Within ML-r²SCAN+rVV10, amorphous Si72C17N11 at 2.227 g/cm³ (remark: a learned potential made the glass) is found to have a Young's modulus of 121 GPa.
Within ML-r²SCAN, La2CuZnGa2 (Ibam) is found to have a modulus of rigidity of 32.5 GPa.
Within ML-r²SCAN, a-(SiO2)0.63(La2O3)0.267(Y2O3)0.103 (remark: a learned potential made the glass) is found to have a predicted Eg including tail states of 4.54 eV.
Within ML-r²SCAN+rVV10, the (20-1) surface of KSrTaSe4 (P21/m) is found to have an ionization energy of 4.78 eV.
A Fe dopant on an Al site in mullite-type Bi2Al4O9 was studied in ML-r²SCAN with HSE06 band edges (remark: further charges may be stable), where its acceptor ionization energy (0/−) equals 3.68 eV.
CuPd28Au3 (R3m) was studied in ML-r²SCAN, where its modulus of rigidity equals 52 GPa.
Within ML-r²SCAN+rVV10 with HSE06 band edges, a Pnma K2SO4(100)/P4_2/ncm AuBr(001) heterostructure is found to have a valence band offset of K2SO4 with respect to AuBr of -0.89 eV.
Within ML-r²SCAN, the (110) surface of ZrMo2N4 (Pnnm) is found to have an electron work function of 4.42 eV.